Estimates, from a fitted model

# ML-estimated IP [eV]
CH₅N₂SnCl₃ | 6.8
P₀.₉₉Sb₀.₀₁ (Cmce, #64) | 5.2
CsK2P | 1.7
Sr₂CdBr₆ | 7.8
Ge2S3 | 6.2
Rb0.75Cs0.25BiC4S4N4 | 6.9
CuYSe2 | 5.4
K₂Li₆NaP₃ | 2.8
HfH6CNCl3 | 7.4
Sc₅Te₈ | 5.2
aluminium monosulfide | 6.6